Estimates for ideal, clean interfaces

We ran ML-r2SCAN+rVV10 on a cubic LaRu2(110)/tetragonal Ba2ZrO4(110) junction (remark: this method failed a lab check: work of separation) and found that its work of separation per unit area is 1.41 J/m².
When Fm-3m NbC(100) on Pbcn W2C(010) is calculated with ML-r2SCAN+rVV10, the work of separation per unit area is 3.62 J/m².
We ran ML-r2SCAN+rVV10 on Ru(0001) on top of Al-terminated AlB2(0001) (remark: this method has passed no lab check, and failed one on pairs that react) and found that its interface separation energy is 4.62 J/m².
When Pm-3m SrTl(100) on Fm-3m NdTe(100) is calculated with ML-r2SCAN+rVV10, the work of separation per unit area is 0.92 J/m².
When Im-3m Ta(110) on I4/mcm Zr2Ni(211) is calculated with ML-r2SCAN+rVV10, the work of separation per unit area is 4.21 J/m².
We ran ML-r2SCAN+rVV10 on a tetragonal ZnF2(100)/cubic TlBr(110) junction and found that its work of separation per unit area is 0.43 J/m².
When a monoclinic NbTe2(20-1)/orthorhombic Si2N2O(100) junction is calculated with ML-r2SCAN+rVV10 (remark: this method failed a lab check: work of separation), the work of separation per unit area is 0.67 J/m².
When a body-centered cubic Mo(100)/ζ-Fe2N-type W2C(111) junction is calculated with ML-r2SCAN+rVV10, the work of separation per unit area is 5.3 J/m².
When a γ-Ni(110)/cubic NaBr(100) junction is calculated with ML-r2SCAN+rVV10 (remark: this method failed a lab check: work of separation), the work of separation per unit area is 0.67 J/m².
When a cubic ScS(100)/cubic Si(110) junction is calculated with ML-r2SCAN+rVV10 (remark: this method failed a lab check: work of separation), the work of separation per unit area is 1.73 J/m².
When a tetragonal PtS(101)/tetragonal ZnP2(001) junction is calculated with ML-r2SCAN+rVV10, the work of separation per unit area is 1.22 J/m².
When a monoclinic NbAs2(001)/MgCu2-type NdPt2(111) junction is calculated with ML-r2SCAN+rVV10, the work of separation per unit area is 3.55 J/m².
We ran ML-r2SCAN+rVV10 on CoAl(110) on top of LaInO3(100) (remark: this method failed a lab check: a work of adhesion's change between two substrates) and found that its interface separation energy is 2.08 J/m².
We ran ML-r2SCAN+rVV10 on a cubic TiN(100)/rhombohedral Ba2PCl(10-14) junction (remark: this method failed a lab check: work of separation) and found that its work of separation per unit area is 0.68 J/m².
When Fd-3m LiGa(111) on P6/mmm YbSi2(10-11) is calculated with ML-r2SCAN+rVV10, the work of separation per unit area is 1.1 J/m².
When an orthorhombic AuSn4(110)/half-Heusler YPtSb(100) junction is calculated with ML-r2SCAN+rVV10 (remark: this method failed a lab check: work of separation), the work of separation per unit area is 1.66 J/m².